Estimated by a model fitted to DFT

| crystal | symmetry | system | theory | migration barrier [eV] |
|---|---|---|---|---|
| 4H-SiC | P63mc | interstitial vanadium diffusion, +1 charge state | estimated r2SCAN meta-GGA | 3.14 |
| wurtzite BeO | P63mc | C_i diffusion, neutral | ML-estimated r2SCAN meta-GGA | 1.96 |
| ZnSe | - | Zn-vacancy-assisted migration of Zn-site Ni, -1 charge state | surrogate r2SCAN meta-GGA | 1.33 |
| Ge | Fd-3m | Ga migration by the interstitial mechanism, diamond-cubic, charge -1 | ML-predicted r2SCAN meta-GGA | 0.82 |
| La2O3 | P-3m1 | Ni migration by the vacancy mechanism, hexagonal, on La's site, paired with a vacancy of La, charge +4 | ML-HSE06 hybrid DFT | 2.23 |
| C | Fd-3m | Se migration by the interstitial mechanism, diamond-cubic, charge 0 | ML-HSE06 hybrid DFT | 4.84 |
| CdTe | F-43m | Zr migration by the interstitial mechanism, zinc-blende, charge +2 | ML-r2SCAN meta-GGA | 1.2 |
| Y3Al5O12 | Ia-3d | Br migration by the vacancy mechanism, garnet, on O's site, paired with a vacancy of O, charge +3 | estimated r2SCAN meta-GGA | 2.25 |
| Pt | - | Pt-vacancy-assisted migration of Pt-site Be | estimated r2SCAN meta-GGA | 0.75 |
| tetragonal ZrO2 | P42/nmc | Na_i diffusion, +1 charge state | ML-estimated r2SCAN meta-GGA | 2.03 |
| GaN | - | Nb_i diffusion, +3 charge state | ML-HSE06 hybrid DFT | 1.58 |
| tetragonal SnO | P4/nmm | Mn_i diffusion, neutral | ML-HSE06 hybrid DFT | 0.62 |
| BN | F-43m | Ca migration by the interstitial mechanism, zinc-blende, charge +2 | estimated r2SCAN meta-GGA | 1.93 |
| zircon-type ZrSiO4 | I41/amd | As_i diffusion, +1 charge state | estimated HSE06 hybrid DFT | 0.51 |
| bixbyite Y2O3 | Ia-3 | Y-vacancy-assisted migration of Y-site Hf, -2 charge state | ML-predicted HSE06 hybrid DFT | 3.17 |
| rock-salt TaC | Fm-3m | C-vacancy-assisted migration of C-site Ge | ML-estimated r2SCAN meta-GGA | 4.15 |
| orthorhombic Si2N2O | Cmc21 | N-vacancy-assisted migration of N-site C, +2 charge state | estimated r2SCAN meta-GGA | 3.95 |
| bixbyite Sc2O3 | Ia-3 | Ta_i diffusion, +1 charge state | ML-predicted r2SCAN meta-GGA | 2.29 |
| WSe2 | P63/mmc | Si migration by the interstitial mechanism, bulk 2H, charge 0 | estimated HSE06 hybrid DFT | 0.9 |
| Si | - | Si-vacancy-assisted migration of Si-site B, -2 charge state | ML-predicted r2SCAN meta-GGA | 2.16 |
| In2O3 | Ia-3 | I migration by the interstitial mechanism, bixbyite, charge +3 | ML-estimated r2SCAN meta-GGA | 1.52 |
| ZnS | F-43m | Zr migration by the vacancy mechanism, zinc-blende, on Zn's site, paired with a vacancy of Zn, charge 0 | estimated r2SCAN meta-GGA | 1.65 |
| InP | - | Ni_i diffusion, +1 charge state | estimated r2SCAN meta-GGA | 0.5 |
| HfSiO4 | I41/amd | Fe migration by the interstitial mechanism, zircon-type, charge +1 | surrogate r2SCAN meta-GGA | 0.5 |
| fluorite-type CaF2 | Fm-3m | Ca-vacancy-assisted migration of Ca-site B, -1 charge state | ML-predicted HSE06 hybrid DFT | 1.38 |
| HfO2 | P21/c | vanadium migration by the interstitial mechanism, monoclinic, charge +1 | ML-estimated HSE06 hybrid DFT | 2.78 |
| rhombohedral LiTaO3 | R3c | Ba_i diffusion, +2 charge state | ML-predicted r2SCAN meta-GGA | 2 |
| ZnTe | - | Re_i diffusion, +1 charge state | surrogate HSE06 hybrid DFT | 1.16 |
| zinc-blende BAs | F-43m | Au_i diffusion, +1 charge state | ML-HSE06 hybrid DFT | 1.24 |
| Cu | - | Cu-vacancy-assisted migration of Cu-site Sc | ML-predicted r2SCAN meta-GGA | 0.86 |
| GaP | - | Ga-vacancy-assisted migration of Ga-site Cd, -4 charge state | estimated HSE06 hybrid DFT | 2.16 |
| orthorhombic NiSi | Pnma | Si-vacancy-assisted migration of Si-site Bi | ML-estimated r2SCAN meta-GGA | 1.99 |